# Predictions of a model fitted to DFT (not simulated directly)

We ran ML-r²SCAN on TmNaS2 (space group No. 166) (remark: 4f levels left out) and found that its predicted change in band gap per unit volumetric strain is 2.60 eV.

We ran ML-r²SCAN+rVV10 on GeC4N10H10Br2 (space group No. 44) and found that its predicted change in band gap per unit volumetric strain is 1.13 eV.

We ran ML-r²SCAN+U on CuPdScF6 (space group P-1) and found that its predicted change in band gap per unit volumetric strain is 0.60 eV.

When C6F3Li2N3O7 (space group No. 4) is calculated with ML-r²SCAN+rVV10, the predicted change in band gap per unit volumetric strain is 0.57 eV.

When Lu2ZnSe4 (space group P31) is calculated with ML-r²SCAN+rVV10, the predicted change in band gap per unit volumetric strain is 2.58 eV.

When MnTiF6 (space group No. 148) is calculated with ML-r²SCAN+U, the predicted change in band gap per unit volumetric strain is 0.88 eV.

We ran ML-r²SCAN on CaBa3AsO6 (space group No. 167) and found that its predicted change in band gap per unit volumetric strain is -0.26 eV.

We ran ML-r²SCAN on double perovskite NbHoBa2O6 (remark: 4f levels left out) and found that its predicted change in band gap per unit volumetric strain is -2.81 eV.

When Cd3BeSe4 (space group I-42m) is calculated with ML-r²SCAN, the predicted change in band gap per unit volumetric strain is -2.96 eV.

When Mg5VO6 (space group C2/m) is calculated with ML-r²SCAN+U, the predicted change in band gap per unit volumetric strain is -7.11 eV.

When SrNiGe2O6 (space group No. 12) is calculated with ML-r²SCAN+U, the predicted change in band gap per unit volumetric strain is -1.14 eV.